ML-r2SCAN+rVV10 gives RbYAc2Sb2Te2 in R-3m an estimated VBM–CBM gap of 0.64 eV.

ML-r2SCAN on a learned potential's paths gives Cu vacancy diffusion in MgCu$_{4}$Ge$_{2}$ in No. 166 (path: the easiest) a migration energy of 0.41 eV.

ML-r2SCAN meta-GGA gives Y$_{8}$NSe$_{4}$S$_{3}$ in No. 166 a G-modulus of 55 GPa.

ML-r2SCAN+rVV10 with HSE06 band edges predicts that a film of Fm$\bar{3}$m Ir(111) on Pmmn CrSBr(001) (remark: this method failed a lab check) has a Schottky barrier Φ$_{n}$ of 0.31 eV.

ML-r2SCAN+rVV10 gives a film of Pm$\bar{3}$m SrTl(111) on Immm CsS(101), fit 4 (remark: this method failed a lab check) a work of separation (WoS) of 0.76 J m-2.

ML-r2SCAN+rVV10 predicts that the (01$\bar{1}$8) surface plane of La$_{3}$Se$_{2}$ in No. 166 has a WF of 2.58 eV.

ML-r2SCAN meta-GGA predicts that Er$_{2}$Mg$_{3}$Pd in No. 123 has an intrinsic resistivity at 300 K of 21.2 uOhm cm.

ML-r2SCAN meta-GGA predicts that nadorite (PbSbO$_{2}$Cl) (remark: without LO-TO splitting) has a top zone-centre optical mode of 582 cm-1.